* triclinic ZnTlBTeS$_3$ in P1: ML-r2SCAN+rVV10 predicted hydrostatic deformation potential of the lowest direct gap (dE/d ln V) -0.95 eV
* AcTiIrO6 in Ima2: ML-DFT (r2SCAN) predicted hydrostatic deformation potential of the lowest direct gap (dE/d ln V) 0.42 eV